{"formula": "PbTcF6", "sg": "C2/m", "xc": "ML-r2SCAN shifted to the HSE06 gap", "direct absorption at 589 nm [per μm]": 0.0}
{"formula": "Cs₂CeTe₃O₁₂", "sg": "R3̄m", "xc": "ML-r2SCAN shifted to the HSE06 gap", "direct absorption at 589 nm [per μm]": 0.0}
{"formula": "indium manganese oxide (In₂MnO₅)", "sg": "P4/mmm", "xc": "ML-r2SCAN+U shifted to the HSE06 gap", "direct absorption at 589 nm [per μm]": 0.0}
{"formula": "C₁₅H₁₅NO₄", "sg": "P1̄", "xc": "ML-r2SCAN+rVV10 shifted to the HSE06 gap", "direct absorption at 589 nm [per μm]": 0.0}
{"formula": "Na4LiAgSb2S8", "sg": "P-1", "xc": "ML-r2SCAN shifted to the HSE06 gap + SOC", "direct absorption at 589 nm [per μm]": 0.1}
{"formula": "K2NpF6", "sg": "Immm", "xc": "ML-r2SCAN shifted to the HSE06 gap", "direct absorption at 589 nm [per μm]": 0.0}
{"formula": "mullite-type Bi₂Al₄O₉", "xc": "ML-r2SCAN shifted to the HSE06 gap", "direct absorption at 589 nm [per μm]": 0.0}
{"formula": "C₂₂H₁₈Ag₄I₄N₄Te₂", "sg": "P1̄", "xc": "ML-r2SCAN+rVV10 shifted to the HSE06 gap", "direct absorption at 589 nm [per μm]": 0.1}
{"formula": "ZnPH₁₀C₁₅O₈", "sg": "I4̄", "xc": "ML-r2SCAN+rVV10 shifted to the HSE06 gap", "direct absorption at 589 nm [per μm]": 0.0}
{"formula": "Th₂P₆Se₁₂S", "sg": "Cmc2₁", "xc": "ML-r2SCAN+rVV10 shifted to the HSE06 gap", "direct absorption at 589 nm [per μm]": 0.1}
{"formula": "copper aluminum gallium sulfide (CuAl₂GaS₄)", "sg": "I4̄2m", "xc": "ML-r2SCAN shifted to the HSE06 gap", "direct absorption at 589 nm [per μm]": 0.0}
{"formula": "Ba2InGaSe5", "sg": "P1", "xc": "ML-r2SCAN+rVV10 shifted to the HSE06 gap", "direct absorption at 589 nm [per μm]": 0.1}